Values estimated by a neural network (not simulated directly).

Calculations on aluminum phosphide (100) [F-43m] with a molybdenum diboride (10-14) [R-3m] overlayer with ML-r2SCAN+rVV10 yield a shortest interatomic distance across the interface of 1.99 Å.

With ML-r2SCAN+rVV10, we obtain for calcium stannate (0001) [R-3] with a titanium(0001) [P6_3/mmc] overlayer a shortest interatomic distance across the interface of 1.99 Å.

Calculations on zinc oxide (10-10) [P6_3mc] with a RbLaO2(10-14) [R-3m] overlayer with ML-r2SCAN+rVV10 yield a shortest interatomic distance across the interface of 1.95 Å.

With ML-r2SCAN+rVV10, we obtain for Cc Cu2GeSe3(010) on Pnma NiGe(001) a shortest interatomic distance across the interface of 2.32 Å.

Calculations on SiGe(110) [F-43m] with a magnesium sulfide (100) [Fm-3m] overlayer with ML-r2SCAN+rVV10 yield a shortest interatomic distance across the interface of 2.42 Å.

Calculations on Fm-3m HfC(100) on F-43m AlP(110) with ML-r2SCAN+rVV10 yield a shortest interatomic distance across the interface of 1.99 Å.

With ML-r2SCAN+rVV10, we obtain for Nb3B4(001) [Immm] with a strontium oxide (100) [Fm-3m] overlayer a shortest interatomic distance across the interface of 2.15 Å.

Calculations on manganese dioxide (100) [P4_2/mnm] with an aluminum(111) [Fm-3m] overlayer with ML-r2SCAN+rVV10 yield a shortest interatomic distance across the interface of 1.76 Å.

Calculations on cadmium sulfide (100) [F-43m] with a PrMg2(100) [Fd-3m] overlayer with ML-r2SCAN+rVV10 yield a shortest interatomic distance across the interface of 2.48 Å.

Calculations on tin dioxide (110) [P4_2/mnm] with a ruthenium(0001) [P6_3/mmc] overlayer with ML-r2SCAN+rVV10 yield a shortest interatomic distance across the interface of 2.04 Å.

With ML-r2SCAN+rVV10, we obtain for palladium silicide (11-21) [P-62m] with a NbAu2(10-10) [P6/mmm] overlayer a shortest interatomic distance across the interface of 2.50 Å.

Calculations on I4/mcm W5Si3(100) on Fm-3m CaF2(111) with ML-r2SCAN+rVV10 yield a shortest interatomic distance across the interface of 2.14 Å.

With ML-r2SCAN+rVV10, we obtain for P6/mmm ScB2(10-11) on Fd-3m Si(100) a shortest interatomic distance across the interface of 2.03 Å.

Calculations on cadmium tin arsenide (110) [I-42d] with an indium monosulfide (100) [Pnnm] overlayer with ML-r2SCAN+rVV10 yield a shortest interatomic distance across the interface of 2.44 Å.

Calculations on Cu2CdSiTe4(001) [I-42m] with a niobium monoboride (001) [Cmcm] overlayer with ML-r2SCAN+rVV10 yield a shortest interatomic distance across the interface of 2.03 Å.

With ML-r2SCAN+rVV10, we obtain for I41/amd YSi2(001) on Fd-3m Si(110), fit 3 a shortest interatomic distance across the interface of 2.30 Å.

Calculations on P42/mnm RuO2(100) on Pnnm PtGe2(101) with ML-r2SCAN+rVV10 yield a shortest interatomic distance across the interface of 1.83 Å.

With ML-r2SCAN+rVV10, we obtain for germanium selenide (100) [Pnma] with a gallium(001) [Cmce] overlayer, fit 2 a shortest interatomic distance across the interface of 2.60 Å.

Calculations on P4/nmm NdSF(001) on P63/mmc MoTe2(0001) with ML-r2SCAN+rVV10 yield a shortest interatomic distance across the interface of 3.69 Å.

Calculations on beryllium telluride (100) [F-43m] with a ditantalum nitride (11-2-1) [P-31m] overlayer, fit 2 with ML-r2SCAN+rVV10 yield a shortest interatomic distance across the interface of 1.82 Å.

Calculations on aluminum arsenide (110) [F-43m] with a sodium fluoride (100) [Fm-3m] overlayer, fit 2 with ML-r2SCAN+rVV10 yield a shortest interatomic distance across the interface of 1.80 Å.

With ML-r2SCAN+rVV10, we obtain for Im-3m Li(100) on Ia-3 Lu2O3(110) a shortest interatomic distance across the interface of 1.84 Å.

With ML-r2SCAN+rVV10, we obtain for bismuth telluride (0001) [R-3m] with a Pt2B(0001) [P6_3/mmc] overlayer a shortest interatomic distance across the interface of 2.67 Å.

Calculations on P63/mmc Mg(10-10) on R-3m CuAlO2(01-12) with ML-r2SCAN+rVV10 yield a shortest interatomic distance across the interface of 2.02 Å.

With ML-r2SCAN+rVV10, we obtain for Fm-3m Ag(110) on P4/mmm MnGa(001) a shortest interatomic distance across the interface of 2.67 Å.

Calculations on molybdenum diselenide (0001) [P6_3/mmc] with a cadmium telluride (111)A [F-43m] overlayer, fit 2 with ML-r2SCAN+rVV10 yield a shortest interatomic distance across the interface of 3.28 Å.

With ML-r2SCAN+rVV10, we obtain for cesium tellurium chloride (111) [Fm-3m] with an aluminum(100) [Fm-3m] overlayer a shortest interatomic distance across the interface of 2.64 Å.

Calculations on germanium dioxide (100) [P4_2/mnm] with a niobium nitride (100) [Fm-3m] overlayer with ML-r2SCAN+rVV10 yield a shortest interatomic distance across the interface of 1.97 Å.

With ML-r2SCAN+rVV10, we obtain for I4/mmm In(101) on F-43m GaAs(110) a shortest interatomic distance across the interface of 2.70 Å.

With ML-r2SCAN+rVV10, we obtain for gallium arsenide (100) [F-43m] with an indium(101) [I4/mmm] overlayer, fit 2 a shortest interatomic distance across the interface of 2.69 Å.

Calculations on zinc sulfide (110) [F-43m] with a sodium(110) [Im-3m] overlayer with ML-r2SCAN+rVV10 yield a shortest interatomic distance across the interface of 2.72 Å.

Calculations on AlGa3N4(010) [Cm] [wurtzite (11-20)] with a Zr3GeO8(101) [I-42m] overlayer with ML-r2SCAN+rVV10 yield a shortest interatomic distance across the interface of 1.81 Å.